Note: every value here is a machine-learned estimate of the named method's result; none was calculated or measured. Some random noise has been added.

Our surrogate HSE06 hybrid DFT estimate of the binding energy of the complex (neutral pair from neutral constituents, energy cost of separating the pair) for Ti on Si's site next to interstitial S in ZrSiO4 (I41/amd) is 1.62 eV.
In surrogate HSE06 hybrid DFT, the association energy (neutral defects, > 0 is attractive) associated with Al on Zn's site next to Sn on Zn's site in wurtzite ZnO (P63mc) is about 0.4 eV.
According to surrogate HSE06 hybrid DFT, the binding energy E<sub>b</sub> (positive if bound) for neutral pair from neutral constituents for a substitutional Sn atom next to a substitutional Hf atom in diamond (carbon) equals -0.3 eV.
The Eb (neutral defects, positive if bound) for V_Zr-Ca_Si in zircon (ZrSiO4), according to surrogate HSE06 hybrid DFT, is 5.1 eV.
Evaluating the binding energy (neutral defects, energy cost of separating the pair) for interstitial Nb next to interstitial W in ceria (CeO2) (Fm-3m) with surrogate HSE06 hybrid DFT gives 0.53 eV.
Within surrogate HSE06 hybrid DFT, the binding energy E_b (positive means attraction) for neutral pair from neutral constituents for a chromium-for-silicon substitution complexed with a sulfur-for-nitrogen substitution (Cr_Si–S_N) in beta-Si3N4 comes to 5.0 eV.
Question: For a S<sub>i</sub>-Sb<sub>Se</sub> pair in 2H-tungsten diselenide, what is the binding energy (positive if they attract) (between neutral defects) in surrogate HSE06 hybrid DFT? Answer: 0.2 eV.
For the complex binding energy (positive means attraction) for neutral defects of a pair made of interstitial S and Au incorporated on the Ca sublattice in fluorite calcium fluoride, surrogate HSE06 hybrid DFT yields about 3.3 eV.
